tetragonal MgPd$_{14}$In intermetallic (P4/mmm) by ML-DFT-r2SCAN -> interband imaginary permittivity ε″ at 1 eV 43.8
tetragonal LaNiTaN (lanthanum nickel tantalum nitride) (P4/nmm) by ML-DFT-r2SCAN -> interband imaginary permittivity ε″ at 1 eV 24.3
tetragonal ThFe$_4$Rh$_5$ intermetallic (P4/mmm) by ML-DFT-r2SCAN -> interband imaginary permittivity ε″ at 1 eV 33.9
rhombohedral Zn$_2$BiSe (zinc bismuth selenide) (R$\bar{3}$m) by ML-DFT-r2SCAN -> interband imaginary permittivity ε″ at 1 eV 4.46